Estimates for ideal, clean interfaces

hexagonal VP(101̄0) on top of tetragonal TmOI(001) / ML-estimated r²SCAN+rVV10 (remark: this method failed a lab check: work of separation) / ideal work of separation (W_sep) 0.24 J/m2
orthorhombic BaB₂Se₆(001) on top of cubic AlAs(110) / ML-estimated r²SCAN+rVV10 / ideal work of separation (W_sep) 0.3 J/m2